Learned estimates of DFT results for known or invented materials (not simulated directly):

With ML-r2SCAN+rVV10 with HSE06 band edges, we obtain for the Fm-3m ZrO2(111)/Pmc2_1 AlInN2(100) [wurtzite (11-20)] heterojunction a hole barrier from ZrO2 into AlInN2 of -1.49 eV.

With ML-DFT (r2SCAN), we obtain for non-crystalline 45.3Y2O3-43.8SiO2-10.9Al2O3 (mol%) (remark: a learned potential made the glass) an energy of formation of -3.47 eV/atom.

Calculations on Gd2IrP(100) (Pnma) with ML-r2SCAN+rVV10 yield an electron work function of 3.19 eV.

Calculations on a HfC/AlGaSb2(110) stack with ML-DFT (r2SCAN) yield an interface energy E_int of 1.06 J/m².